Neural-network predictions for materials that may not exist.

* N8H14O5 [P2_1]: ML-r2SCAN+rVV10 shifted to the HSE06 gap estimated E_onset − Eg 0.068 eV
* NaCuMgF6 [P312]: ML-r2SCAN shifted to the HSE06 gap estimated E_onset − Eg 0.015 eV
* HgBiF4 [P4/mmm]: ML-r2SCAN shifted to the HSE06 gap estimated E_onset − Eg 1.034 eV
* Ca2FeWN4 [P-1]: ML-r2SCAN shifted to the HSE06 gap estimated E_onset − Eg 0.133 eV